Estimates from a network trained on simulations.

According to ML-r²SCAN, CaZr2Ta [P4/mmm] has an absorptive part ε2 of the interband dielectric function averaged from 800 to 2500 nm of 35.3.

According to ML-r²SCAN+rVV10 and r²SCAN, BaAu2PbSe3S [P1] has a maximum longitudinal piezoelectric voltage coefficient of 126 mV m/N.

According to ML-r²SCAN+rVV10, amorphous H47C24Nb21O8 at 2.383 g/cm³ (remark: a learned potential made the glass) has an average bond length of 1.826 angstrom.

According to ML-r²SCAN+SOC, Zr2Pt2InBi [I-42d] has a valence-band spin splitting of 0.05 meV.

At the ML-r²SCAN level, Na3TlF12 [P-3] shows a polaronic binding energy of a conduction electron of 255 meV.

At the ML-r²SCAN level, a neutral lanthanum vacancy in LaZrFeSbSe3S3 [P-1] (lanthanum chemical potential at its upper limit) shows an unrelaxed defect formation energy of 7.9 eV.

According to ML-r²SCAN, Ta3Co2Al3 [R3] has a longitudinal acoustic velocity of 5.40 km/s.

At the ML-r²SCAN with HSE06 band edges level, MgAu on Si(111) (remark: this method failed a lab check) shows a hole injection barrier of 0.48 eV.

According to ML-r²SCAN, Sr2Cu3PGe4 [P-4m2] has a dip reflectance of 43.1 %.

At the ML-r²SCAN level, Mg14GaBi [Amm2] shows an unscreened free-electron (Drude) plasma energy of 5.03 eV.

According to ML-r²SCAN+rVV10, a (10-1) slab of Ir2S9 [P-1] (from the bulk band edges) has a CBM depth below vacuum of 4.24 eV.

At the ML-r²SCAN+rVV10 level, hexagonal YSi2(10-11) deposited on monoclinic Bi2O3(010) shows a shortest nearest-neighbour distance across the interface of 1.63 angstrom.

According to ML-r²SCAN, La2Ta4GaSb3 [P-4m2] has an average volume per atom of 22.8 Å3/atom.

At the ML-r²SCAN level, SrPdAgHf [F-43m] shows an elastic stiffness C11 of 109 GPa.

According to ML-DD-r²SCANH with spin-orbit coupling, ScTeO4 [Cc] has an excess of the smallest direct bandgap over the fundamental bandgap at the DD-r2SCANH level of 0.112 eV.

At the ML-HSE level, Sr5(SbO4)3Br [P6_3/m] shows a refractive index (RI) of 1.78.

According to ML-r²SCAN, Ni2IrLaGa2 [P4mm] has a reflectance at 550 nm of 53.8 %.

According to ML-r²SCAN shifted to the HSE06 gap, SrGe(PO4)2 [C2/c] has an ideal PCE at 0.5 μm absorber thickness (direct transitions only) of 0.0 %.

According to ML-r²SCAN+rVV10, Y24Si4Te12AsP7 [C2/m] has a reflectance at 633 nm of 31.3 %.

At the ML-r²SCAN+rVV10 level, VNi2PdS6 [P-3m1] shows a K/μ of 2.01.

At the ML-r²SCAN+rVV10 level, Ga(010) on TiB(210) (FeB structure) shows a film–substrate separation of 1.60 angstrom.

At the ML-r²SCAN+rVV10 level, a (010) slab of NbSbF10 [P-1] (from the bulk band edges) shows a CBM depth below vacuum of 5.47 eV.

At the ML-r²SCAN level, Sc4GaN2S [P-6m2] shows a dip reflectance of 33.6 %.

At the ML-r²SCAN level, Hf8ZnGaSnGe [C2] shows a lowest plasmon excitation energy of 17.2 eV.